ML estimates for possibly hypothetical materials (not simulated directly):

## HgAl6B2S13 (P21/m), temp. 300 K
ML-r²SCAN results
lattice contribution to the thermal conductivity with 100 nm grains: 1.25 W m⁻¹ K⁻¹

## Pt3Ag4Cd2Na6Cl20 (P4/ncc), temp. 300 K
ML-r²SCAN results
lattice contribution to the thermal conductivity with 100 nm grains: 0.51 W m⁻¹ K⁻¹

## PbSb2O4 (P21/c), at 300 K
ML-r²SCAN results
lattice contribution to the thermal conductivity with 100 nm grains: 1.03 W m⁻¹ K⁻¹

## ScNaSe2 (R-3m), temp. 300 K
ML-r²SCAN results
lattice contribution to the thermal conductivity with 100 nm grains: 3.66 W m⁻¹ K⁻¹

## BaPr2MnO5 (I4/mcm), at 300 K
ML-r²SCAN results
lattice contribution to the thermal conductivity with 100 nm grains: 1.89 W m⁻¹ K⁻¹

## CaTeO4 (Cmmm), at 300 K
ML-r²SCAN results
lattice contribution to the thermal conductivity with 100 nm grains: 11.5 W m⁻¹ K⁻¹

## sodium bismuth sulfide (NaBiS2) (R-3m), temp. 300 K
ML-r²SCAN results
lattice contribution to the thermal conductivity with 100 nm grains: 1.51 W m⁻¹ K⁻¹

## Na2ZnH2O (Cmc21), at 300 K
ML-r²SCAN results
lattice contribution to the thermal conductivity with 100 nm grains: 2.37 W m⁻¹ K⁻¹